Rough figures, taken from calculations and perturbed at random.

Question: For the Fe–Al complex (Fe_i–Al_Si) in Si, what is the binding energy (positive if they attract) (Fermi level at the conduction band's bottom) in approximate HSE06? Answer: about 0.1 eV.
For Hf on La's site next to a vacancy of O in hexagonal La2O3 (P-3m1), the binding energy (positive if they attract) (Hf_La(+1) + v_O(0) → Hf_La–v_O(+1)) expected from approximate HSE06 is 0.16 eV.
In approximate PBE0, the binding energy (positive if they attract) (O_N(+1) + H_i(+1) → O_N–H_i(+2)) associated with the H–O complex (H_i–O_N) in AlN is about -1.1 eV.
For the Be–As complex (BeB–AsB) in cubic BAs, the approximate r2SCAN binding energy (positive if they attract) (As_B(+2) + Be_B(-1) → As_B–Be_B(+1)) is about 0.73 eV.
The short answer is that the approximate PBE0 binding energy (positive if they attract) (Mg_B(0) + Mg_B(+1) → Mg_B–Mg_B(+1)) for Mg on B's site next to Mg on B's site in h-BN (P63/mmc) (remark: the host may rearrange around Mg_B–Mg_B(+1); Mg_B–Mg_B can rearrange into a lower defect) is about 2.96 eV.
Note on F on N's site next to interstitial F in wurtzite GaN (P63mc) (remark: F_i can rearrange into a lower defect): binding energy (positive if they attract) (Fermi level at the conduction band's bottom) with approximate HSE06 is 1.95 eV.
